Estimates for ideal, clean interfaces

With ML-r²SCAN+rVV10, we obtain for the MAX-phase Ti2AlN (0001)/C15 PrMg2 (111) interface a work of separation (WoS) of 2.7 J/m^2.